# Learned estimates of DFT results for materials that may not exist (not first-principles results)

ML-r2SCAN meta-GGA predicts that monoclinic AlPd₄Bi (space group C2/m, no. 12) has a compression modulus of 130 GPa.
ML-HSE06 on a learned potential's paths gives Sr migration by the interstitial mechanism in Sr3Rh(CN)3 (space group P63/m) (charge: 2, path: the easiest) an Em of 0.9 eV.
ML-r2SCAN with HSE06's shift predicts that amorphous As₀.₅₈Te₀.₂₆Sn₀.₁₁Sb₀.₀₅ (remark: a learned potential made the glass; this method failed a lab check) has an estimated optical band gap (Tauc) of 0.4 eV.
ML-r2SCAN meta-GGA predicts that the dilute limit of Al doping in hexagonal Ag (space group P6₃/mmc, no. 194) has a ΔH_sol (elemental solute reference) of -0.2 eV.
ML-r2SCAN meta-GGA predicts that the (010) face of orthorhombic Zr₂HgPd₃ (space group Cmmm, no. 65) has a workfunction of 4.2 eV.
ML-r2SCAN+rVV10 gives triclinic Sn₄GeSiO₃S₅ (space group P1, no. 1) an E_f of -1.1 eV atom⁻¹.
ML-r2SCAN, quasi-harmonic to first order predicts that rhombohedral Ca₃MoO₆ (space group R3, no. 146) has an αV/3 at room temperature (r2SCAN) of 9 10⁻⁶/K.
ML-r2SCAN+rVV10 predicts that Fm-3m NaCl(100) on Fm-3m BaF2(111), fit 3 (remark: this method failed a lab check) has a work of separation W_sep of 0.3 J m-2.
ML-r2SCAN meta-GGA predicts that HfTl on amorphous Al2O3 with 2 O/nm² between them (remark: a learned potential made the glass) has a work of separation with slabs frozen at the interface geometry of 2.0 J m-2.
ML-r2SCAN meta-GGA predicts that crystalline ReW/a-Al₂O₃, with 2 O/nm² at the interface (remark: a learned potential made the glass; this method failed a lab check) has a metal gate effective work function of 4.6 eV.
ML-HSE06 hybrid DFT gives triclinic K₅Y₆Lu₄Cu₅Te₂₀ (space group P1̄, no. 2) an estimated energy gap of 1.3 eV.
ML-r2SCAN meta-GGA predicts that V₃Pt on a gallium arsenide (110) substrate has an interfacial energy σ of 1.1 J m-2.